Machine-learning estimates, not calculations

According to ML-r2SCAN+rVV10, a film of P-62m TaN (11-20) on I4/mmm Sr4As2O (101) (remark: this method failed a lab check: work of separation) has a work of separation W_sep of 1.13 J/m2.

At the ML-r2SCAN+rVV10 level, a Sr (001)/Pt-terminated delafossite-structured PtCoO2 (0001) stack (remark: this method has passed no lab check, and failed one on pairs that react) shows a work of separation W_sep of 3.33 J/m2.